Predictions of a model fitted to DFT for known or invented materials

1. cesium magnesium phosphate (CsMgPO4) [Pna21, orthorhombic]: ML-DFT-r2SCAN (remark: without LO-TO splitting) maximum zone-center phonon frequency (no LO-TO splitting) 1143 cm^-1
2. lanthanum tantalate (LaTaO4) [I41/amd, tetragonal]: ML-DFT-HSE06 (remark: without LO-TO splitting) maximum zone-center phonon frequency (no LO-TO splitting) 885 cm^-1
3. As4SSr8Te [I-4m2, tetragonal]: ML-r2SCAN+rVV10 (remark: without LO-TO splitting) maximum zone-center phonon frequency (no LO-TO splitting) 218 cm^-1
4. O5Sr2Y2 [Cmcm, orthorhombic]: ML-DFT-r2SCAN (remark: without LO-TO splitting) maximum zone-center phonon frequency (no LO-TO splitting) 586 cm^-1